These calculated values have been blurred a little, so none is exact

1. bulk 2H-tungsten disulfide, diffusion of interstitial Si, 2+ charge state: approximate r²SCAN (remark: r2SCAN's barrier changed by -0.11 eV from the smaller supercell to the larger, so it may not be converged in the cell's size) barrier to migration along the (0 0 1) plane 0.63 eV
2. wurtzite gallium nitride, diffusion of interstitial Br, 1+ charge state: approximate HSE06 (remark: In r2SCAN a form with the displaced host atom further from the guest, or the host further rearranged, lies up to 0.2 eV below the lowest compact form) barrier to migration along the (0 0 1) plane 0.99 eV
3. diamond cubic silicon [#227], complex of Ni in an interstitial position and a substitutional Bi impurity (Ni_i–Bi_Si): approximate HSE06 transition level ε(+1/0) measured from the VBM 1.22 eV
4. zircon-type hafnium silicate, diffusion of interstitial Al, 3+ charge state: approximate r²SCAN migration barrier along [0 0 1] 0.43 eV
5. HfZrO4 [Pc], Mg on Hf's site next to interstitial H, an ordered alloy: approximate HSE06 binding energy E_b for Mg_Hf^{-2} + H_i^{+1} -> (Mg_Hf-H_i)^{-1} (positive if bound) 0.9 eV
6. Sc2O3 [Ia-3], Ni migration by the interstitial mechanism, bixbyite, charge +2, unpaired electrons: 2: approximate r²SCAN 3D migration energy barrier E_m 2.09 eV
7. cubic indium phosphide [#216], complex of a Zn substitutional on In and a Mg substitutional on In (Zn_In–Mg_In): approximate HSE06 binding energy E_b for Fermi level in the middle of the gap (positive if bound) -0.25 eV
8. bixbyite yttrium oxide, diffusion of interstitial Ga, 1+ charge state: approximate r²SCAN 3D migration energy barrier E_m 0.84 eV